Neural-network predictions for known or invented materials (not simulated directly):

CaScNiTaO6 (space group P-1) by ML-r2SCAN+U (remark: without LO-TO splitting) => highest-frequency Γ mode without LO–TO splitting 798 cm-1
Cs4Cd2Hg2Br3F9 (space group P-1, triclinic) by ML-r2SCAN meta-GGA (remark: without LO-TO splitting) => highest-frequency Γ mode without LO–TO splitting 422 cm-1
PdN2O2 (space group R-3m, rhombohedral) by ML-r2SCAN+rVV10 (remark: without LO-TO splitting) => highest-frequency Γ mode without LO–TO splitting 2539 cm-1
Cd30In5Sb12As8I15 (space group P4/m) by ML-r2SCAN+rVV10 (remark: without LO-TO splitting) => highest-frequency Γ mode without LO–TO splitting 237 cm-1
phosphorus trioxide (P2O3) (space group R-3c, rhombohedral) by ML-PBEsol+U (remark: without LO-TO splitting) => highest-frequency Γ mode without LO–TO splitting 1007 cm-1
Cu2MnGe2O8 (space group C2) by ML-r2SCAN+U (remark: without LO-TO splitting) => highest-frequency Γ mode without LO–TO splitting 767 cm-1
Ba4Te3S (space group Cmmm, orthorhombic) by ML-r2SCAN+rVV10 (remark: without LO-TO splitting) => highest-frequency Γ mode without LO–TO splitting 165 cm-1
Ti2Al6GeO15 (space group Imm2, orthorhombic) by ML-r2SCAN meta-GGA (remark: without LO-TO splitting) => highest-frequency Γ mode without LO–TO splitting 893 cm-1
indium antimonate (InSbO4) (space group I4_1md, tetragonal) by ML-r2SCAN meta-GGA (remark: without LO-TO splitting) => highest-frequency Γ mode without LO–TO splitting 778 cm-1
cobalt sodium copper fluoride (CoNaCu2F8) (space group P321, trigonal) by ML-r2SCAN meta-GGA (remark: without LO-TO splitting) => highest-frequency Γ mode without LO–TO splitting 557 cm-1
Rb2Bi2(SeO3)3Br2 (space group Cm, monoclinic) by ML-r2SCAN meta-GGA (remark: without LO-TO splitting) => highest-frequency Γ mode without LO–TO splitting 811 cm-1
barium tungstate (BaWO4) (space group I4_1/a, tetragonal) by ML-r2SCANh (remark: without LO-TO splitting) => highest-frequency Γ mode without LO–TO splitting 945 cm-1
Li2GdTmGe2O8 (space group Ibca, orthorhombic) by ML-r2SCAN meta-GGA (remark: without LO-TO splitting) => highest-frequency Γ mode without LO–TO splitting 826 cm-1
potassium titanium molybdenum sulfide (KTi3Mo10S26) (space group P-6, hexagonal) by ML-r2SCAN meta-GGA (remark: without LO-TO splitting) => highest-frequency Γ mode without LO–TO splitting 452 cm-1
Cu2OGeSeS3 (space group Cm, monoclinic) by ML-r2SCAN meta-GGA (remark: without LO-TO splitting) => highest-frequency Γ mode without LO–TO splitting 618 cm-1
Pb5Tc2O12 (space group P321) by ML-PBE0 (remark: without LO-TO splitting) => highest-frequency Γ mode without LO–TO splitting 885 cm-1